Estimated by a model fitted to DFT

Ge4As2Te7(0001) grown on Cs2PbCl6(111) was studied in surrogate r2SCAN+rVV10, where its work of interfacial separation equals 0.2 J/m².
Within surrogate r2SCAN+rVV10, Pt2Ge3(001) grown on BaSe(100) (remark: this method failed a lab check: work of separation) is found to have a work of interfacial separation of 0.7 J/m².
AlB2-type YSi2(11-20) grown on ZrNi3(10-10) was studied in surrogate r2SCAN+rVV10, where its work of interfacial separation equals 3.3 J/m².
I4/mmm Pt2Si(112) on P-62m Pt2Ge(10-11) was studied in surrogate r2SCAN+rVV10, where its work of interfacial separation equals 2.8 J/m².
Within surrogate r2SCAN+rVV10, Pm-3n Nb3Au(100) on Pm-3n Nb3Sn(100) is found to have a work of interfacial separation of 4.8 J/m².
TbMg(110) grown on GeSe(001) was studied in surrogate r2SCAN+rVV10 (remark: this method failed a lab check: work of separation), where its work of interfacial separation equals 2 J/m².
Ni3Si(100) grown on ScAs(100) was studied in surrogate r2SCAN+rVV10, where its work of interfacial separation equals 3.1 J/m².
CoSi2(110) grown on NdTe(100) was studied in surrogate r2SCAN+rVV10, where its work of interfacial separation equals 1.8 J/m².
PrPt2(110) grown on K2SiF6(110) was studied in surrogate r2SCAN+rVV10 (remark: this method failed a lab check: work of separation), where its work of interfacial separation equals 0.8 J/m².
Within surrogate r2SCAN+rVV10, Fd-3m Bi2Ir2O7(111) on P-3m1 Ho2O2Se(0001) (remark: this method failed a lab check: work of separation) is found to have a work of interfacial separation of 2.1 J/m².
the interface between Li(110) and 4H-structured SiC(11−20) was studied in surrogate r2SCAN+rVV10 (remark: this method failed its lab check), where its work of separation (WoS) equals 2.4 J/m².
Within surrogate r2SCAN+rVV10, the interface between La(001) and V-terminated V3Si(111) (remark: this method has passed no lab check, and failed one on pairs that react) is found to have a work of separation (WoS) of 2.7 J/m².